Task: estimate the ML-r2SCAN with hybrid band edges result for the a-Hf2Ta2O9/Si3Ge interface (remark: a learned potential made the glass; this method failed a lab check).
Answer: band offset CBM(Hf2Ta2O9) − CBM(Si3Ge) 1.19 eV

Q: What does ML-r2SCAN with hybrid band edges give for the a-ZrBeO3/In2AsP interface (remark: a learned potential made the glass; this method failed a lab check)?
A: The band offset CBM(ZrBeO3) − CBM(In2AsP) is 2.95 eV.

Q: What does ML-r2SCAN with hybrid band edges give for amorphous Zr0.8Be0.2O1.8 on Si3Ge (remark: a learned potential made the glass; this method failed a lab check)?
A: The band offset CBM(Zr0.8Be0.2O1.8) − CBM(Si3Ge) is 1.49 eV.

Q: What does ML-r2SCAN with hybrid band edges give for the a-Ti0.9Zn0.1O1.9/4H-SiC interface (remark: a learned potential made the glass; this method failed a lab check)?
A: The band offset CBM(Ti0.9Zn0.1O1.9) − CBM(4H-SiC) is -0.36 eV.

Q: What does ML-r2SCAN with hybrid band edges give for the a-Nb2Ti2O9/GaSb interface (remark: a learned potential made the glass; this method failed a lab check)?
A: The band offset CBM(Nb2Ti2O9) − CBM(GaSb) is 0.74 eV.

Task: estimate the ML-r2SCAN with hybrid band edges result for the a-Ga0.6Y0.4O1.5/GaN interface (remark: a learned potential made the glass; this method failed a lab check).
Answer: band offset CBM(Ga0.6Y0.4O1.5) − CBM(GaN) 0.84 eV

Task: estimate the ML-r2SCAN with hybrid band edges result for the a-Mg0.7Co0.3O0.84N0.21/4H-SiC interface (remark: a learned potential made the glass; this method failed a lab check).
Answer: band offset CBM(Mg0.7Co0.3O0.84N0.21) − CBM(4H-SiC) -0.30 eV

Task: estimate the ML-r2SCAN with hybrid band edges result for the a-B0.7Ga0.3O1.29N0.14/Si interface (remark: a learned potential made the glass; this method failed a lab check).
Answer: band offset CBM(B0.7Ga0.3O1.29N0.14) − CBM(Si) 1.82 eV

Task: estimate the ML-r2SCAN with hybrid band edges result for the a-Al0.8Si0.2O1.6/monolayer MoTe2 interface (remark: a learned potential made the glass; this method failed a lab check).
Answer: band offset CBM(Al0.8Si0.2O1.6) − CBM(MoTe2) 1.60 eV

Q: What does ML-r2SCAN with hybrid band edges give for the a-Si0.9B0.1O0.78N0.78/InSb interface (remark: a learned potential made the glass; this method failed a lab check)?
A: The band offset CBM(Si0.9B0.1O0.78N0.78) − CBM(InSb) is 4.14 eV.

Task: estimate the ML-r2SCAN with hybrid band edges result for the a-Hf0.8Nd0.2O1.9/SiGe interface (remark: a learned potential made the glass; this method failed a lab check; 4f levels left out).
Answer: band offset CBM(Hf0.8Nd0.2O1.9) − CBM(SiGe) 2.12 eV

Q: What does ML-r2SCAN with hybrid band edges give for the a-Zr0.6Dy0.4O1.54N0.17/4H-SiC interface (remark: a learned potential made the glass; this method failed a lab check; 4f levels left out)?
A: The band offset CBM(Zr0.6Dy0.4O1.54N0.17) − CBM(4H-SiC) is 0.09 eV.

Task: estimate the ML-r2SCAN with hybrid band edges result for the a-La0.7Sr0.3O1.35/GaN interface (remark: a learned potential made the glass; this method failed a lab check).
Answer: band offset CBM(La0.7Sr0.3O1.35) − CBM(GaN) 1.51 eV

Q: What does ML-r2SCAN with hybrid band edges give for the a-Dy0.7Ta0.3O1.54N0.17/4H-SiC interface (remark: a learned potential made the glass; this method failed a lab check; 4f levels left out)?
A: The band offset CBM(Dy0.7Ta0.3O1.54N0.17) − CBM(4H-SiC) is 0.11 eV.

Task: estimate the ML-r2SCAN with hybrid band edges result for the a-Be0.6Tb0.4O1.2/monolayer MoS2 interface (remark: a learned potential made the glass; this method failed a lab check; 4f levels left out).
Answer: band offset CBM(Be0.6Tb0.4O1.2) − CBM(MoS2) 3.64 eV

Q: What does ML-r2SCAN with hybrid band edges give for the a-Ca0.6Dy0.4O1.2/4H-SiC interface (remark: a learned potential made the glass; this method failed a lab check; 4f levels left out)?
A: The band offset CBM(Ca0.6Dy0.4O1.2) − CBM(4H-SiC) is -0.51 eV.